Calculated results with some random noise added

Q: What does approximate HSE06 give for the O interstitial immediately neighbouring substitutional Ti on the Hf site in monoclinic HfO2?
A: The E(-3/-4) − E_VBM is 5.47 eV.

Q: What does approximate HSE06 give for Si substituting for C as a nearest neighbour of Ti on the Si sublattice in 4H-SiC (P63mc)?
A: The E(+3/+1) − E_VBM is 0.14 eV.

Q: What does approximate r2SCAN give for Zn_int with charge 0 in GaAs (zinc-blende)?
A: The long-range migration barrier (in all three dimensions) is 0.92 eV.

Q: What does approximate r2SCAN give for interstitial Br atoms with charge +1 in AlN (P63mc) (wurtzite) (remark: In r2SCAN another form that isn't compact lies up to 0.2 eV below the one that the barrier counts from)?
A: The hopping barrier for long-range diffusion (in all three dimensions) is 1.69 eV.